trigonal ordered CuGa₀.₅Al₀.₅O₂ (space group P3̄m1) / ML-r²SCAN / electronic part of the relative permittivity at the r²SCAN level 5.29
bcc Cs(110)/cubic Cu₃NbSe₄(100) / ML-r2SCAN+rVV10 (remark: this method failed a lab check) / work of separation 0.87 J m⁻²
Ca3La3Mg3Ge5Cl15 (space group R-3m) / ML-r2SCAN+rVV10 / hole effective mass mp* 1.36 m_0
Cd4Se3S (space group Pmn21) / ML-HSE / predicted electronic band gap 1.71 eV
monoclinic Ba₈MgIn₂Cu₂ (space group Pm) / ML-r²SCAN / predicted electronic band gap 0.00 eV
Pnma ZrGe(110) on F-43m AlSb(110) / ML-r2SCAN+rVV10 with HSE06 band edges (remark: this method failed a lab check) / n-type Schottky barrier 0.95 eV
triclinic AsH₁₂C₃N₂O₆ (space group P1̄) / ML-GGA-PBEsol / bulk elastic modulus 22.4 GPa
1T'-MoTe₂(001) on top of orthorhombic LaYO₃(110) / ML-r2SCAN+rVV10 with HSE06 band edges (remark: this method failed a lab check) / n-type Schottky barrier 4.87 eV
monoclinic ordered Sr₁.₅Ca₁.₅TeO₆ (space group P2₁/c), (110) facet / ML-r²SCAN / surface energy 1.30 J m⁻²
cubic ordered CdTe₀.₂₅Se₀.₇₅ (space group P4̄3m), Li_Cd defect / ML-r2SCAN+rVV10 with HSE06 band edges (remark: further charges may be stable) / (0/-) charge transition level above the VBM 0.10 eV
Ge(SO3)2 (space group P21/c), Cr on Ge's site, in the growth that favours it most / ML-r2SCAN with HSE06 band edges (remark: further charges may be stable) / defect formation enthalpy with the Fermi energy at midgap 0.85 eV
tetragonal TaAs(001) on top of orthorhombic TlF(100) / ML-r2SCAN+rVV10 with HSE06 band edges (remark: this method failed a lab check) / n-type Schottky barrier 0.78 eV
β-Al0.25Ga1.75O3/β-Al0.5In0.5GaO3 on β-Al0.75In0.5Ga0.75O3(010) / an ML model of a dielectric-dependent hybrid + SOC (remark: this method failed a lab check) / conduction band offset ΔEc (positive if lower in β-Al₀.₂₅Ga₁.₇₅O₃) -0.25 eV
junction between β-Al₀.₇₅In₀.₂₅GaO₃ and β-Al₀.₇₅Ga₁.₂₅O₃ grown on β-Al₀.₇₅Ga₁.₂₅O₃(001) / an ML model of a dielectric-dependent hybrid + SOC (remark: this method failed a lab check) / valence band offset ΔEv (positive if lower in β-Al₀.₇₅Ga₁.₂₅O₃) 0.07 eV
hexagonal Y₃NiAlS₇ (space group P6₃), Co_Ni defect, in the growth that favours it most / ML-r2SCAN+rVV10 with HSE06 band edges (remark: further charges may be stable) / defect formation enthalpy with the Fermi energy at midgap 0.37 eV
monoclinic Bi₂O₃(010)/tetragonal Ba₂OTe(001) heterojunction / ML-r2SCAN+rVV10 with HSE06 band edges / valence band offset ΔEv (positive if lower in Ba₂OTe) -1.15 eV